Estimates, from a fitted model

Table. ML-estimated point of fusion [K].
CaHBr3 568
CuAs 846
Nd₂₆Os₈Si₉ 1409
Co₃Sn₂S₁.₆₇Se₀.₃₃ 1181
IrI₄ 708
Yb₃In₅Se₁₂ 1294
Cs₃LaF₆ 1155
K2BaTe2O6 1125
cubic K₃SmH₆ (Fm3̄m) 973
DyTl₂Cl₅ 800
NbHg₅ 663
Li₇Hf₂ 678
Cr2O 1877
Pb5Te3 827
tetragonal AgYbTe₂ (I4̄2d) 1289
TiTa₂ 2230
Ag₂FeSnSe₄ 978
tetragonal HfO₃ (I4/mmm) 1940
Tl₄CdTe₂I₁₄ 630
FeI₃ 619
SbSeF 711
Zr₀.₈Hf₀.₂Cl₃.₁ 781
tetragonal ordered K₀.₅Cs₀.₅Cl₂ (I4₁/a) 536
NaEr2CuSe4 1494
NdMn₂ 1268
CuSbIr₂ 1580
ScGa₂Ni₂ 1361
Co₃O 1434
Sm₂₆Ru₈Ga₉ 1111
EuBr2 1044
Ca₄MgC₂N₆ 1510
PdBrCl 581